Machine-learning estimates, not calculations

We ran estimated r2SCAN on vacancy-mediated C diffusion in GeO2 (space group P3121) (α-quartz, on O's site, paired with a vacancy of O, charge 0) and found that its energy barrier for diffusion (excluding formation) is 3.1 eV.